A fitted model's guesses for materials that may not exist:

We ran ML-r2SCAN on Fe69Mn15Ta6Mo10 metallic glass (remark: a learned potential made the glass; the modulus is about 15% above a fully relaxed glass's) and found that its tensile modulus is 142 GPa. When a-Ge25As33Fe9Se33 is calculated with ML-r²SCAN+rVV10 (remark: a learned potential made the glass), the tensile modulus is 32.3 GPa. We ran ML-r²SCAN+rVV10 on amorphous W73Ti10Se9Nb8 oxide (remark: a learned potential made the glass) and found that its tensile modulus is 40.5 GPa. We ran ML-r²SCAN+rVV10 on amorphous 64.2PbO–20.8Ga2O3–5In2O3–10.1SiO2 (mol%) (remark: a learned potential made the glass) and found that its tensile modulus is 43.4 GPa. We ran ML-r2SCAN on amorphous Fe53P15Si20Ta12 (remark: a learned potential made the glass; the modulus is about 15% above a fully relaxed glass's) and found that its tensile modulus is 166 GPa. We ran ML-r2SCAN on amorphous Ni31Ir20Al23P26 (remark: a learned potential made the glass; the modulus is about 15% above a fully relaxed glass's) and found that its tensile modulus is 135 GPa. When amorphous 72.1SiO2–16.3Al2O3–11.6CaO (mol%) is calculated with ML-r²SCAN+rVV10 (remark: a learned potential made the glass), the tensile modulus is 76 GPa. When amorphous Hf94Co6 oxide is calculated with ML-r²SCAN+rVV10 (remark: a learned potential made the glass), the tensile modulus is 149 GPa. When Ni66Si29Al5 metallic glass is calculated with ML-r2SCAN (remark: a learned potential made the glass; the modulus is about 15% above a fully relaxed glass's), the tensile modulus is 137 GPa. We ran ML-r²SCAN+rVV10 on amorphous Sn79As21 oxide (remark: a learned potential made the glass) and found that its tensile modulus is 109 GPa. When amorphous Sb47Ge16Se23S14 is calculated with ML-r²SCAN+rVV10 (remark: a learned potential made the glass), the tensile modulus is 27.4 GPa. When a-As20Ge18Se38Te24 is calculated with ML-r²SCAN+rVV10 (remark: a learned potential made the glass), the tensile modulus is 17.5 GPa. When amorphous 65.8ZnO–14.8In2O3–12.1Y2O3–7.4Al2O3 (mol%) is calculated with ML-r²SCAN+rVV10 (remark: a learned potential made the glass), the tensile modulus is 102 GPa. We ran ML-r²SCAN+rVV10 on amorphous 57.5In2O3–28.3SnO2–14.2SrO (mol%) (remark: a learned potential made the glass) and found that its tensile modulus is 104 GPa. We ran ML-r²SCAN+rVV10 on amorphous Al33Sb30Sn21Ga16 oxide (remark: a learned potential made the glass) and found that its tensile modulus is 127 GPa. We ran ML-r2SCAN on a-Co33N50B17 (remark: a learned potential made the glass; the modulus is about 15% above a fully relaxed glass's) and found that its tensile modulus is 116 GPa.